Values estimated by a neural network for materials that may not exist (not first-principles results):

* amorphous SiO2–HfO2 dielectric stack incorporating a layer of Ho–Y–O with cation fractions of 50% Ho and 50% Y: ML-DFT (r2SCAN) (remark: a learned potential made the glass; this method failed a lab check; the HfO2 is largely crystalline) Vth shift -0.366 V
* amorphous SiO2–HfO2 dielectric stack incorporating a layer of Ce–P–O with cation fractions of 50% Ce and 50% P: ML-DFT (r2SCAN) (remark: a learned potential made the glass; this method failed a lab check; the HfO2 is largely crystalline) Vth shift -0.584 V